Co7NbGd10O28 (Imm2, No. 44) by ML-r²SCAN+U (remark: without LO-TO splitting) => ω_max(Γ) 730 cm-1
MoNbAlO7 (P-62c, No. 190) by ML-r2SCAN (remark: without LO-TO splitting) => ω_max(Γ) 1035 cm-1
ReInSr2Ba2O8 (P-1, No. 2) by ML-r²SCAN0 (remark: without LO-TO splitting) => ω_max(Γ) 791 cm-1
RuFeSrO6 (P312, No. 149) by ML-PBEsol+U (remark: without LO-TO splitting) => ω_max(Γ) 688 cm-1
Bi2Zn5O2 (Ima2, No. 46) by ML-r2SCAN (remark: without LO-TO splitting) => ω_max(Γ) 456 cm-1
MoSi3 (Fddd, No. 70) by ML-r2SCAN (remark: without LO-TO splitting) => ω_max(Γ) 470 cm-1
CaBa10C3N6F16 (C2/m, No. 12) by ML-r²SCANh (remark: without LO-TO splitting) => ω_max(Γ) 2040 cm-1
Sr6N3H2Cl (P-3m1, No. 164) by ML-PBE0 (remark: without LO-TO splitting) => ω_max(Γ) 830 cm-1
MoAlLa2O6 (P21/c, No. 14) by ML-r²SCAN+U (remark: without LO-TO splitting) => ω_max(Γ) 715 cm-1
Tm15Cu3Ag3P3S34 (R3m) by ML-r2SCAN (remark: without LO-TO splitting) => ω_max(Γ) 517 cm-1
Sn5S7 (C2/m, No. 12) by ML-r²SCAN+rVV10 (remark: without LO-TO splitting) => ω_max(Γ) 316 cm-1
IrFe8Nb3 (R3m, No. 160) by ML-r2SCAN (remark: without LO-TO splitting) => ω_max(Γ) 390 cm-1
SnHf8Ba9O27 (P-31m, No. 162) by ML-r2SCAN (remark: without LO-TO splitting) => ω_max(Γ) 802 cm-1
CoCdSb4 (C2, No. 5) by ML-HSEsol (remark: without LO-TO splitting) => ω_max(Γ) 237 cm-1
Cd6Hf2Ca2RbPS18 (Pc, No. 7) by ML-HSEsol (remark: without LO-TO splitting) => ω_max(Γ) 555 cm-1
MoPbO4 (I41/amd, No. 141) by ML-r2SCAN (remark: without LO-TO splitting) => ω_max(Γ) 919 cm-1